Estimates for ideal, clean interfaces

Compound & Theory & Remark & Work of separation [J/m²] \\
\hline
MgGeN$_2$(100) on top of MgCN$_2$(01$\bar{1}$2) & ML-estimated r2SCAN+rVV10 & - & 1.69 \\
Be(0001) on YB-ended YB2(11−21) (aluminium diboride structure) & ML-estimated r2SCAN+rVV10 & this method has passed no lab check, and failed one on pairs that react & 2.93 \\
Mo$_3$Ge(100) on top of AgCl(100) & ML-estimated r2SCAN+rVV10 & this method failed a lab check: work of separation & 1.99 \\
CoS$_2$(100) on top of Cu(100) & ML-estimated r2SCAN+rVV10 & - & 1.93 \\
Ni$_2$B(112) covered by Al(111) & ML-estimated r2SCAN+rVV10 & this method has passed no lab check, and failed one on pairs that react & 4.05 \\
Pm-3m ScPt(111) on Fm-3m Tl2PtCl6(111) & ML-estimated r2SCAN+rVV10 & this method failed a lab check: work of separation & 2.03 \\
Nb$_2$GaC(0001) on top of VRh$_3$(111) & ML-estimated r2SCAN+rVV10 & - & 5.51 \\
ScAuSn(100) on top of WS$_2$(0001) & ML-estimated r2SCAN+rVV10 & - & 0.5 \\